Calculated results with some random noise added

Task: estimate the approximate HSE06 result for C on O's site next to interstitial Cu in m-HfO2 (remark: the host may rearrange around C_O–Cu_i(-3); a level of C_O–Cu_i may be missing).
Answer: binding energy (positive if they attract) (C_O(-2) + Cu_i(-1) → C_O–Cu_i(-3)) 1.13 eV